# Properties predicted by machine learning for possibly hypothetical materials (not calculations)

With ML-r2SCAN+rVV10, we obtain for cubic Pt(111)/rhombohedral Ba3P2O8(0001) (remark: this method failed a lab check) a work per unit area to separate the interface into two free surfaces of 0.59 J m-2.
Calculations on cubic BP(110)/tetragonal SrHBr(001) with ML-r2SCAN+rVV10 (remark: this method failed a lab check) yield a work per unit area to separate the interface into two free surfaces of 0.20 J m-2.
With ML-r2SCAN+rVV10, we obtain for hexagonal MoS2(0001)/hexagonal SrAgP(10-10) (remark: this method failed a lab check) a work per unit area to separate the interface into two free surfaces of 0.45 J m-2.
Calculations on monoclinic PbTi3O7(001)/cubic AlP(111)A, lattice match 2 with ML-r2SCAN+rVV10 (remark: this method failed a lab check) yield a work per unit area to separate the interface into two free surfaces of 1.68 J m-2.
With ML-r2SCAN+rVV10, we obtain for P63/mcm Hf5Si3(10-10) on P63/mcm Y5Si3(10-10) (remark: this method failed a lab check) a work per unit area to separate the interface into two free surfaces of 3.19 J m-2.
With ML-r2SCAN+rVV10, we obtain for orthorhombic Nb3B4(001)/cubic ScPdSb(100) (remark: this method failed a lab check) a work per unit area to separate the interface into two free surfaces of 2.65 J m-2.
With ML-r2SCAN+rVV10, we obtain for cubic KMgF3(100)/orthorhombic FeSe2(101) (remark: this method failed a lab check) a work per unit area to separate the interface into two free surfaces of 0.39 J m-2.
Calculations on tetragonal AlGaAs2(100) [zincblende (110)]/monoclinic As2Se3(010) with ML-r2SCAN+rVV10 (remark: this method failed a lab check) yield a work per unit area to separate the interface into two free surfaces of 0.41 J m-2.
Calculations on tetragonal TlInSe2(100)/orthorhombic SrZrO3(010) with ML-r2SCAN+rVV10 (remark: this method failed a lab check) yield a work per unit area to separate the interface into two free surfaces of 0.50 J m-2.
With ML-r2SCAN+rVV10, we obtain for trigonal ZrTe2(0001)/orthorhombic BaB2Se6(001) (remark: this method failed a lab check) a work per unit area to separate the interface into two free surfaces of 0.22 J m-2.
With ML-r2SCAN+rVV10, we obtain for P4/mmm Ba2Nb5O9(001) on Fd-3m ZnFe2O4(100) (remark: this method failed a lab check) a work per unit area to separate the interface into two free surfaces of 2.31 J m-2.
Calculations on orthorhombic Ca2SnO4(101)/orthorhombic PbO(100) with ML-r2SCAN+rVV10 (remark: this method failed a lab check) yield a work per unit area to separate the interface into two free surfaces of 0.47 J m-2.
With ML-r2SCAN+rVV10, we obtain for monoclinic Sr2B2O5(101)/tetragonal Ba2ZnN2(110) (remark: this method failed a lab check) a work per unit area to separate the interface into two free surfaces of 0.87 J m-2.
With ML-r2SCAN+rVV10, we obtain for P63/mcm Hf5Ge3(10-10) on Fd-3m Ge(111) (remark: this method failed a lab check) a work per unit area to separate the interface into two free surfaces of 2.98 J m-2.
With ML-r2SCAN+rVV10, we obtain for P4/mmm Sr2Nb5O9(001) on Pm-3m SrTiO3(100) (remark: this method failed a lab check) a work per unit area to separate the interface into two free surfaces of 2.61 J m-2.
With ML-r2SCAN+rVV10, we obtain for Pm-3m BaNbO3(111) on R-3m KNdS2(10-14) (remark: this method failed a lab check) a work per unit area to separate the interface into two free surfaces of 1.37 J m-2.